ML estimates

ML-r2SCAN+U and HSE06 gives Mg2MnWO6 [P2_1/c, No. 14] an absolute infrared intensity of the most intense band of 1182 km/mol.
ML-r2SCAN gives Lu4Pd2O [P2_1/m, No. 11] a total solar absorptance of an opaque surface of 46 %.